Estimated by a model fitted to DFT

ScRh3(100) (Pm-3m) deposited on Mn2Au(001) (I4/mmm) was studied in ML-estimated r2SCAN+rVV10, where its work of interfacial separation equals 4.2 J/m2.

Within ML-estimated r2SCAN+rVV10, V2AlC(10-10) (P63/mmc) deposited on Ti2AlN(10-10) (P63/mmc) is found to have a work of interfacial separation of 4.5 J/m2.

TaS2(0001) (P63/mmc) deposited on Ag2GeS3(010) (Cmc21) was studied in ML-estimated r2SCAN+rVV10 (remark: this method failed a lab check: work of separation), where its work of interfacial separation equals 0.35 J/m2.

Mo2C(010) (Pbcn) deposited on Fe(110) (Im-3m) was studied in ML-estimated r2SCAN+rVV10, where its work of interfacial separation equals 4.55 J/m2.

Within ML-estimated r2SCAN+rVV10, Nb3Sn(100) (Pm-3n) deposited on Tb(10-10) (P63/mmc) is found to have a work of interfacial separation of 2.91 J/m2.

Within ML-estimated r2SCAN+rVV10, Ti5Se4(100) (I4/m) deposited on SiO2(100) (P41212) (remark: this method failed a lab check: work of separation) is found to have a work of interfacial separation of 1.72 J/m2.

I41md NbP(101) on Cmcm YGe(010) was studied in ML-estimated r2SCAN+rVV10, where its work of interfacial separation equals 2.56 J/m2.

YGa2(10-11) (P6/mmm) deposited on TlInSe2(110) (I4/mcm) was studied in ML-estimated r2SCAN+rVV10 (remark: this method failed a lab check: work of separation), where its work of interfacial separation equals 1.25 J/m2.

SrTiO3(110) (Pm-3m) deposited on MgF2(110) (P42/mnm) was studied in ML-estimated r2SCAN+rVV10, where its work of interfacial separation equals 0.85 J/m2.

YZn(110) (Pm-3m) deposited on Li(110) (Im-3m) was studied in ML-estimated r2SCAN+rVV10, where its work of interfacial separation equals 1.52 J/m2.

Within ML-estimated r2SCAN+rVV10, P63/mmc VP(10-10) on Pm-3m BaZrO3(110) (remark: this method failed a lab check: work of separation) is found to have a work of interfacial separation of 1.55 J/m2.

VIr3(100) (Pm-3m) deposited on CdSe(100) (F-43m) was studied in ML-estimated r2SCAN+rVV10 (remark: this method failed a lab check: work of separation), where its work of interfacial separation equals 2.94 J/m2.

Co2FeAl(110) (Fm-3m) deposited on PrOCl(001) (P4/nmm) was studied in ML-estimated r2SCAN+rVV10 (remark: this method failed a lab check: work of separation), where its work of interfacial separation equals 0.47 J/m2.

I4/mmm TiGa3(001) on P63/mmc ZrNi3(10-10) was studied in ML-estimated r2SCAN+rVV10, where its work of interfacial separation equals 3.98 J/m2.

Within ML-estimated r2SCAN+rVV10, CdS(10-10) (P63mc) deposited on SrMg2As2(10-11) (P-3m1) is found to have a work of interfacial separation of 0.7 J/m2.

PtCoO2(0001) (R-3m) deposited on ZrB12(110) (Fm-3m) was studied in ML-estimated r2SCAN+rVV10, where its work of interfacial separation equals 5.82 J/m2.

Within ML-estimated r2SCAN+rVV10, NaInS2(10-14) (R-3m) deposited on ZnS(110) (F-43m) is found to have a work of interfacial separation of 0.6 J/m2.

Within ML-estimated r2SCAN+rVV10, P-6m2 WN(10-12) on Fm-3m Ir(100) is found to have a work of interfacial separation of 5.89 J/m2.

Within ML-estimated r2SCAN+rVV10, AlN(10-10) (P63mc) deposited on Bi2MgO6(100) (P42/mnm) is found to have a work of interfacial separation of 2.8 J/m2.

Ti5Se4(100) (I4/m) deposited on RbAu(110) (Pm-3m) was studied in ML-estimated r2SCAN+rVV10 (remark: this method failed a lab check: work of separation), where its work of interfacial separation equals 0.61 J/m2.

P63/mmc Nd(0001) on P21212 Pd7Se4(110) was studied in ML-estimated r2SCAN+rVV10, where its work of interfacial separation equals 3.12 J/m2.

Within ML-estimated r2SCAN+rVV10, Pnma Co2Si(001) on P63/mmc Ti2AlN(10-10) is found to have a work of interfacial separation of 2.32 J/m2.

Y3Ge4(001) (Cmcm) deposited on Pa(101) (I4/mmm) was studied in ML-estimated r2SCAN+rVV10, where its work of interfacial separation equals 2.62 J/m2.

HfB2(11-20) (P6/mmm) deposited on CdGeAs2(110) (I-42d) was studied in ML-estimated r2SCAN+rVV10 (remark: this method failed a lab check: work of separation), where its work of interfacial separation equals 2.17 J/m2.

Within ML-estimated r2SCAN+rVV10, CoAl(110) on VC(110) (rock salt structure) (remark: this method has passed no lab check, and failed one on pairs that react) is found to have a work of separation (WoS) of 4.29 J/m2.

Ti3AlC(110) (Pm-3m) deposited on AuSn(10-10) (P63/mmc) was studied in ML-estimated r2SCAN+rVV10, where its work of interfacial separation equals 3.56 J/m2.

Within ML-estimated r2SCAN+rVV10, PrBr3(10-10) (P63/m) deposited on Bi2Te3(0001) (R-3m) is found to have a work of interfacial separation of 0.2 J/m2.

CdCl2(0001) (R-3m) deposited on TeO2(110) (P41212) was studied in ML-estimated r2SCAN+rVV10, where its work of interfacial separation equals 0.2 J/m2.

Within ML-estimated r2SCAN+rVV10, HoTl(111) (Pm-3m) deposited on RuO2(100) (P42/mnm) is found to have a work of interfacial separation of 4.8 J/m2.

Within ML-estimated r2SCAN+rVV10, FeNi(001) (P4/mmm) deposited on AlAs(110) (F-43m) (remark: this method failed a lab check: work of separation) is found to have a work of interfacial separation of 2.14 J/m2.

Y(0001) deposited on SiO2(101) (α-cristobalite type) was studied in ML-estimated r2SCAN+rVV10 (remark: this method failed a lab check: a work of adhesion's change between two substrates), where its work of separation (WoS) equals 0.92 J/m2.

Within ML-estimated r2SCAN+rVV10, TiB(001) (Pnma) deposited on Sc3InN(110) (Pm-3m) is found to have a work of interfacial separation of 3.32 J/m2.